ML estimates for known or invented materials (not simulated directly):

ML-HSE06 predicts that Ca₂SrF₆ (C2) has a high-frequency dielectric constant ε_∞ of 2.10.

ML-r²SCAN gives Zr₇LaO₁₂ (Im3̄) an orientation-averaged linear expansion coefficient α(300 K) of 6.8 ×10⁻⁶ K⁻¹.

ML-HSE06 gives FeAgCuO₃ (R3c) (remark: without LO-TO splitting) a highest-frequency Γ mode without LO–TO splitting of 667 1/cm.

ML-RPBE gives the (110) surface of MgRu3 (Pm-3m) an OH adsorption energy (RPBE) of -0.66 eV.

ML-r²SCAN predicts that BiSn₅Rh₆ (Cmce) has a plasma energy ħω_p of 4.08 eV.

ML-r²SCAN on a learned potential's paths gives Cs migration by the interstitial mechanism in Cs3InS3 (C2/m) (charge: 2, path: the easiest) an E_mig of 0.21 eV.

ML-r²SCAN+rVV10 with HSE06 band edges gives a Ba(110)/YF₃(010) (β-YF3 structure) stack an electron barrier height of 1.95 eV.

ML-r²SCAN with HSE06's shift gives amorphous La57Zr35Fe8 oxide (remark: a learned potential made the glass; this method failed a lab check) an estimated optical gap E_opt from Tauc extrapolation of 4.71 eV.

ML-r²SCAN with HSE06 band edges gives Co₂Si in contact with AlGaN₂(0001̄) (remark: this method failed a lab check) an electron barrier height of 1.90 eV.

ML-r²SCAN+rVV10 gives HgBeSbAs₂P (Pmmm) a ΔE_f of -0.01 eV atom⁻¹.

ML-r²SCAN predicts that CoNbC (P3m1) has a room-temperature resistivity of 49 uOhm cm.

ML-r²SCAN predicts that GeSeS (P21/c) has a r2SCAN-calculated ε_inf of 5.70.

ML-r²SCAN gives a (310) slab of strontium pyroniobate (Sr₂Nb₂O₇) (Cmc2₁) (from the bulk band edges) an ionization potential (IP) of 6.41 eV.

ML-HSE06 + spin-orbit coupling gives the HgₓCd₁₋ₓS (x = 0.375)/Hg₀.₃₇₅Cd₀.₆₂₅S₀.₈₇₅Te₀.₁₂₅ interface on a (001) MgSe₀.₈₇₅Te₀.₁₂₅ substrate (remark: this method failed a lab check) a VBO (Hg₀.₃₇₅Cd₀.₆₂₅S − Hg₀.₃₇₅Cd₀.₆₂₅S₀.₈₇₅Te₀.₁₂₅) of -0.24 eV.

ML-r²SCAN+rVV10 predicts that a (101) slab of MgSi₂Se₅ (P2₁) has a γ_surf of 0.33 J/m^2.

ML-GGA-PBEsol predicts that CaSi2 (P21) has a room-temperature resistivity of 64 uOhm cm.